Predictions of a model fitted to DFT for possibly hypothetical materials:

a-B64H16Si12C8 (2.457 g/cc)
functional: ML-r2SCAN+rVV10
remark: a learned potential made the glass
Young's modulus: 271 GPa

MgAlGaTe4(100) (I-4)
functional: ML-r2SCAN+rVV10
γ_surf: 0.54 J/m2